ML-DFT-r2SCAN gives tetragonal LiMn2RhPt2 [P4/mmm] a G-modulus of 70 GPa.
ML-DFT-r2SCAN gives monoclinic Ba2ZrSeO6 [P21] a G-modulus of 53 GPa.
ML-DFT-r2SCAN gives monoclinic Ge9Sb2Rh4S13 [C2] a G-modulus of 53 GPa.
ML-DFT-r2SCAN gives LaNi2Ga3 [Cmcm] a G-modulus of 54 GPa.